{"compound": "P42/mnm Ti2N(111) on P63mc AlN(11-20)", "method": "ML-r2SCAN+rVV10 with HSE06 band edges", "remark": "this method failed a lab check", "n-type Schottky barrier height [eV]": 2.34}